Surrogate-model predictions

According to ML-estimated r2SCAN+rVV10, Mo3Si(110) (Pm-3n) on Na(110) (Im-3m) has a work of separation of 1.54 J/m2.
According to ML-estimated r2SCAN+rVV10, Ag2F(01-11) (P-3m1) on IrGe4(10-11) (P3_121) has a work of separation of 1.47 J/m2.
At the ML-estimated r2SCAN+rVV10 level, Co2Si(001) (Pnma) on Al(111) (Fm-3m) shows a work of separation of 3.67 J/m2.
At the ML-estimated r2SCAN+rVV10 level, RuIn3(001) (P4_2/mnm) on PbSe(100) (Fm-3m) shows a work of separation of 0.67 J/m2.
According to ML-estimated r2SCAN+rVV10, Ca2GeO4(100) (Pnma) on AlP(110) (F-43m) has a work of separation of 1.48 J/m2.
At the ML-estimated r2SCAN+rVV10 level, orthorhombic perovskite-structured LaInO3(100) covered by Be(0001) (remark: this method failed a lab check: a work of adhesion's change between two substrates) shows a work of separation of 1.93 J/m2.
At the ML-estimated r2SCAN+rVV10 level, Al(100) (Fm-3m) on Cu2CdSiTe4(103) (I-42m) (remark: this method failed a lab check: work of separation) shows a work of separation of 0.83 J/m2.
At the ML-estimated r2SCAN+rVV10 level, Ta(100) (Im-3m) on YSe(100) (Fm-3m) shows a work of separation of 1.76 J/m2.